Estimates for ideal, clean interfaces

surrogate r²SCAN+rVV10 run on cubic GaN(110) on a zinc-blende AlSb(110) substrate finished: work of interfacial separation = 1.54 J/m^2
surrogate r²SCAN+rVV10 run on rock-salt ErAs(100) on a β′-TaRu(101) substrate finished: work of interfacial separation = 2.53 J/m^2
surrogate r²SCAN+rVV10 run on fcc Al(111) on a hexagonal AlB2(10-12) substrate finished: work of interfacial separation = 1.95 J/m^2
surrogate r²SCAN+rVV10 run on delafossite PtCoO2(0001) on a hexagonal AuSn(0001) substrate finished: work of interfacial separation = 3.82 J/m^2
surrogate r²SCAN+rVV10 run on monoclinic SrGeO3(10-1) on a trigonal BiPO4(10-10) substrate finished: work of interfacial separation = 1.16 J/m^2
surrogate r²SCAN+rVV10 run on Cmcm YSi(111) on F-43m CdS(110) (remark: this method failed a lab check: work of separation) finished: work of interfacial separation = 1.21 J/m^2
surrogate r²SCAN+rVV10 run on 4H SiC(11-20) on a triclinic HfZrO4(001) [baddeleyite (001)] substrate finished: work of interfacial separation = 3.71 J/m^2
surrogate r²SCAN+rVV10 run on fluorite-type NiSi2(111) on a cubic Ca(100) substrate finished: work of interfacial separation = 2.3 J/m^2
surrogate r²SCAN+rVV10 run on cubic ScS(100) on an orthorhombic Sr2Sn(100) substrate (remark: this method failed a lab check: work of separation) finished: work of interfacial separation = 0.59 J/m^2
surrogate r²SCAN+rVV10 run on cubic FeCo(110) on a trigonal Si3N4(10-10) substrate (remark: this method failed a lab check: work of separation) finished: work of interfacial separation = 2.75 J/m^2
surrogate r²SCAN+rVV10 run on orthorhombic SrRuO3(010) on an orthorhombic Ru2Si(001) substrate finished: work of interfacial separation = 2.8 J/m^2
surrogate r²SCAN+rVV10 run on RuB2(210) with an Al(111) overlayer (remark: this method has passed no lab check, and failed one on pairs that react) finished: work of separation (WoS) = 2.74 J/m^2
surrogate r²SCAN+rVV10 run on tetragonal ZrS(001) on an orthorhombic Nb5B6(010) substrate finished: work of interfacial separation = 2.57 J/m^2
surrogate r²SCAN+rVV10 run on P21/c MoO2(010) on P6/mmm HfB2(0001) finished: work of interfacial separation = 4.33 J/m^2
surrogate r²SCAN+rVV10 run on Fm-3m NiSi2(110) on P6/mmm SrPd5(0001) finished: work of interfacial separation = 3.63 J/m^2
surrogate r²SCAN+rVV10 run on trigonal Sb2Te(0001) on a cubic RuAl(110) substrate finished: work of interfacial separation = 1.77 J/m^2
surrogate r²SCAN+rVV10 run on rhombohedral MoS2(0001) on a monoclinic ZnSiO3(100) substrate finished: work of interfacial separation = 0.5 J/m^2
surrogate r²SCAN+rVV10 run on tetragonal Ta3B2(100) on a cubic Mo3Ga(110) substrate finished: work of interfacial separation = 5.36 J/m^2
surrogate r²SCAN+rVV10 run on cubic SrMg(110) on a hexagonal Ba4Ta2O9(0001) substrate (remark: this method failed a lab check: work of separation) finished: work of interfacial separation = 0.93 J/m^2
surrogate r²SCAN+rVV10 run on orthorhombic Ni3B(010) on a tetragonal Co2B(101) substrate finished: work of interfacial separation = 4.88 J/m^2
surrogate r²SCAN+rVV10 run on P63/mmc Ti2GaN(0001) on P-3m1 SrZn2P2(0001) (remark: this method failed a lab check: work of separation) finished: work of interfacial separation = 2.78 J/m^2
surrogate r²SCAN+rVV10 run on Ruddlesden-Popper Ba2ZrS4(110) on a rhombohedral NaInSe2(01-12) substrate finished: work of interfacial separation = 0.74 J/m^2
surrogate r²SCAN+rVV10 run on tetragonal Ta4N5(001) on a trigonal CdAs2O6(10-12) substrate (remark: this method failed a lab check: work of separation) finished: work of interfacial separation = 2.37 J/m^2
surrogate r²SCAN+rVV10 run on orthorhombic antiperovskite Sr3SiO(100) on a rhombohedral BaTiO3(11-20) substrate finished: work of interfacial separation = 0.96 J/m^2
surrogate r²SCAN+rVV10 run on Ta-terminated Ta2B(001) with a Zr(0001) overlayer (remark: this method has passed no lab check, and failed one on pairs that react) finished: work of separation (WoS) = 4.02 J/m^2
surrogate r²SCAN+rVV10 run on cubic VN(100) on an orthorhombic Te2SO7(010) substrate (remark: this method failed a lab check: work of separation) finished: work of interfacial separation = 0.44 J/m^2
surrogate r²SCAN+rVV10 run on Fm-3m Al(111) on C2/m NiPS3(001) (remark: this method failed a lab check: work of separation) finished: work of interfacial separation = 0.47 J/m^2
surrogate r²SCAN+rVV10 run on L10 MnPt(001) on a cubic LaCd(111) substrate finished: work of interfacial separation = 2.67 J/m^2
surrogate r²SCAN+rVV10 run on Al(001) on Si3N4(10−10) (α-silicon nitride structure) (remark: this method failed its lab check) finished: work of separation (WoS) = 2.71 J/m^2
surrogate r²SCAN+rVV10 run on tetragonal Sr2Nb5O9(001) on a fcc Pt(110) substrate finished: work of interfacial separation = 2.66 J/m^2
surrogate r²SCAN+rVV10 run on hexagonal WC(10-10) on a cubic SrF2(110) substrate (remark: this method failed a lab check: work of separation) finished: work of interfacial separation = 0.5 J/m^2
surrogate r²SCAN+rVV10 run on orthorhombic CaH2(011) on a wurtz-stannite Cu2MgSiS4(010) substrate finished: work of interfacial separation = 0.94 J/m^2